A fitted model's guesses for real and hypothetical materials.

Crystal	Symmetry	Case	Theory	Remark	Result
CoZn/a-HfO2 interface, with 2 interfacial O atoms per nm²	-	-	ML-DFT-r2SCAN	a learned potential made the glass	W_sep (unrelaxed) 1.97 J m-2
HfLu/a-SiO2 interface	-	-	ML-DFT-r2SCAN	a learned potential made the glass; this method failed a lab check	Φ_m,eff 3.34 eV
BaSrZnSe3 (barium strontium zinc selenide)	Cmcm	-	ML-r2SCAN+rVV10	-	estimated E_gap 2.26 eV
NbSc on amorphous ZrO2	-	-	ML-DFT-r2SCAN	a learned potential made the glass; this method failed a lab check	Φ_m,eff 3.63 eV
GaAl3Sb4 (gallium aluminum antimonide)	Pmn21	(010) facet	ML-DFT-r2SCAN	-	E_vac − E_VBM 4.89 eV
BiSc2CrO6 (bismuth scandium chromium oxide)	R3	-	ML-DFT-HSE06	-	estimated E_gap 3.79 eV
Ag4TeSe(001)	Amm2	-	ML-r2SCAN+rVV10	-	work function Φ 5.07 eV
Te67Pb23Sb10 glass	-	-	ML-r2SCAN+rVV10	a learned potential made the glass	mass density ρ_m 6.39 g/cc
Hf2NiP2 (hafnium nickel phosphide)	P63/mmc	-	ML-DFT-r2SCAN	-	B_0 176 GPa
Rb5MgV2FeO10	P-421m	-	ML-r2SCAN+U	-	effective mass of a hole (m*_h) 17.7 m_0
RhGa on H-terminated diamond(110)	-	-	ML-r2SCAN with HSE06 band edges	this method failed a lab check	E_c − E_F at the interface 4.91 eV
Lu-Ni-Ag compound Lu2NiAg	P4/mmm	(103) facet	ML-DFT-r2SCAN	-	work function Φ 3.37 eV